Calculated results with some random noise added

monoclinic HfO2, Ba_Hf-C_O pair / approximate HSE06 (remark: the host may rearrange around Ba_Hf–C_O(+4); Ba_Hf–C_O(+4) may not be converged; the host may rearrange around C_O(+6); C_O(+6) may not be converged) / binding energy (positive if they attract) (Ba_Hf(-2) + C_O(+6) → Ba_Hf–C_O(+4)): 4.53 eV
theta-Al2O3, vacancy of O next to interstitial H / approximate HSE06 / binding energy of the complex formed via v_O(0) + H_i(-1) → v_O–H_i(-1): 0.76 eV
HfZrO4 [Pc], N on O's site next to Ti on Hf's site, an ordered alloy / approximate HSE06 (remark: the host may rearrange around N_O–Ti_Hf(+5)) / distance of the +5/+3 level below the conduction band: 4.44 eV
bulk hexagonal BN, complex of O occupying one N site and B occupying one N site at nearest-neighbour separation / approximate HSE06 / defect-pair binding energy for B_N(-1) + O_N(+1) → B_N–O_N(0): 1.83 eV
Si2N2O [Cmc21], +2 state of the S_N–V_N complex, orthorhombic / approximate HSE06 (remark: At the highest saddle the closed shell isn't the lowest electronic state) / migration barrier (along [0 0 1]): 4.74 eV
YOF [R-3m], Ga interstitial [+1], rhombohedral / approximate HSE06 / migration enthalpy (within the (0 0 1) plane): 1.41 eV
CuAu-type InGaAs2, 1NN complex of a single In vacancy with a single Sn atom replacing In, an ordered alloy / approximate HSE06 (remark: Sn_In–v_In can rearrange into a lower defect) / transition level above valence band (-1/-2): 0.16 eV
HfSiO4 [I41/amd], La_Hf-P_Si complex / approximate HSE06 / transition level above valence band (0/-2): 6.01 eV
zinc-blende GaAs [F-43m], Zn on Ga's site next to a vacancy of Ga / approximate HSE06 (remark: Zn_Ga–v_Ga(0) can rearrange into a lower defect; the host may rearrange around Zn_Ga–v_Ga(0); Zn_Ga–v_Ga can rearrange into a lower defect; v_Ga can rearrange into a lower defect) / binding energy (positive if they attract) (Zn_Ga(-1) + v_Ga(0) + h⁺ → Zn_Ga–v_Ga(0)): 0.14 eV
zinc-blende GaP, Zn at a Ga site next to Zn in place of one Ga atom / approximate HSE06 / complex binding energy for total charge -2: 0.09 eV
diamond cubic Si [Fd-3m], Pt_Si substitutional defect as a nearest neighbour of one Sn atom in place of a host Si atom / approximate HSE06 / binding energy (positive if they attract) (Pt_Si(0) + Sn_Si(0) → Pt_Si–Sn_Si(0)): 0.05 eV
wurtzite AlN [P63mc], hafnium replacing an aluminum atom paired with oxygen substituting for nitrogen / approximate HSE06 / pair binding energy for a Fermi level at the valence band's top: -0.74 eV
TiO2 [I41/amd], Ta on Ti moving with a neighbouring V_Ti [-3], anatase / approximate r2SCAN (remark: The r2SCAN search in 96 sites also met a path whose top is at only about 2.3 eV) / energy barrier for diffusion (excluding formation) (along [1 0 0]): 2.78 eV
ZnSe [F-43m], Cu(Zn) diffusing via V(Zn) in charge state -3, zinc-blende / approximate HSE06 (remark: The guest and the vacancy have formal charges of one sign, so they may repel, and be kept together only by the definition) / migration barrier (in all three dimensions): 1.18 eV
MgO, Sb interstitial carrying total charge -1, rock-salt / approximate r2SCAN / energy barrier for diffusion (excluding formation) (in all three dimensions): 0.26 eV
monoclinic ZrO2, C_O-V_O complex / approximate HSE06 (remark: C_O–v_O(+8) is lower with its parts further apart; the host may rearrange around C_O–v_O(+8); C_O–v_O(+8) may not be converged; C_O–v_O(+6) may not be converged) / +8/+6 ionization level above the VBM: 1.29 eV
LiTaO3 [R3c], interstitial F diffusion, rhombohedral, charge -1 / approximate r2SCAN / migration barrier (in all three dimensions): 0.43 eV
Cu, Ge substituting Cu and migrating via a Cu vacancy, fcc / approximate r2SCAN / migration barrier (in all three dimensions): 1.27 eV
α-quartz SiO2, 1NN complex of interstitial O with a single P atom replacing Si / approximate HSE06 / E_C − ε(0/-1): 4.8 eV
InGaZnO4 [P2/m], 1NN complex of O at an interstitial site with Al substituting for Ga, an ordered alloy / approximate HSE06 / binding energy for Al_Ga(0) + O_i(+1) + h⁺ → Al_Ga–O_i(+2): 0.42 eV
Si3N4 [P63/m], interstitial Be atoms in charge state +2, β-phase / approximate r2SCAN / migration barrier (along [0 0 1]): 0.09 eV
rhombohedral LaAlO3 [R-3c], F on O's site next to N on O's site / approximate HSE06 (remark: the host may rearrange around F_O–N_O(+3); the host may rearrange around F_O–N_O(+2)) / ε(+3/+2) above the valence band maximum: 1.28 eV
zinc-blende InP, complex of Sn at a site normally held by In and the Se-on-P substitution at nearest-neighbour separation / approximate HSE06 / energy of the +2/+1 transition above the valence band top: 1.22 eV
BAs, interstitially diffusing Sb in the +1 charge state, zinc-blende / approximate r2SCAN / migration barrier (in all three dimensions): 3.25 eV
GaN [P63mc], Si_Ga with a neighbouring V_Ga with charge -2, wurtzite / approximate r2SCAN / activation energy for migration (within the (0 0 1) plane): 3.39 eV
zinc-blende ZnS, Zn-site Ca with an adjacent Zn vacancy in the -2 charge state / approximate HSE06 (remark: The r2SCAN search in 216 sites also met a path whose top is at only about 1.3 eV) / activation energy for migration (in all three dimensions): 1.56 eV
NiSi, Zr(Ni) diffusing via V(Ni), orthorhombic / approximate r2SCAN / hopping barrier for long-range diffusion (along [0 1 0]): 2.43 eV
zinc-blende AlAs, nearest-neighbour configuration of Te substituting for As and an extra H atom between lattice sites / approximate HSE06 / binding energy of the pair in charge state 0: 1.13 eV
Y3Al5O12 [Ia-3d], Sn migration by the interstitial mechanism, garnet, charge +4 / approximate r2SCAN (remark: r2SCAN's barrier changed by -0.30 eV from the smaller supercell to the larger, so it may not be converged in the cell's size; In r2SCAN a form with the displaced host atom further from the guest, or the host further rearranged, lies up to 0.2 eV below the lowest compact form) / rate-limiting migration barrier (in all three dimensions): 1.89 eV
Cu2O, S in interstitial configuration in charge state 0, cuprite, unpaired electrons: 2 / approximate r2SCAN / migration energy (in all three dimensions): 1.05 eV
TiSi2 [Fddd], Ni_Ti with a neighbouring V_Ti, C54 / approximate r2SCAN / hopping barrier for long-range diffusion (along [1 1 0]): 3.86 eV
bixbyite Sc2O3, one N atom in place of a host O atom as a nearest neighbour of the Zr_Sc substitutional defect / approximate HSE06 / binding energy (positive if they attract) (N_O(-1) + Zr_Sc(+1) → N_O–Zr_Sc(0)): 0.48 eV